# Approximate values from a learned model for materials that may not exist (not calculations)

Q: What does ML-r²SCAN+rVV10 give for triclinic YVSeS<sub>3</sub> [P-1]?
A: The bulk-to-shear modulus ratio is 1.89.

Q: What does ML-r2SCAN give for tetragonal Sr-Ca-Zn compound SrCa<sub>3</sub>Zn<sub>4</sub> [P4/mmm]?
A: The bulk-to-shear modulus ratio is 1.53.

Q: What does ML-r2SCAN give for monoclinic Sr<sub>2</sub>TbSeO<sub>6</sub> [P2<sub>1</sub>/c]?
A: The bulk-to-shear modulus ratio is 2.13.

Task: estimate the ML-r²SCAN+U result for monoclinic MnTi<sub>2</sub>MoO<sub>8</sub> (manganese titanium molybdenum oxide) [Pm].
Answer: bulk-to-shear modulus ratio 2.35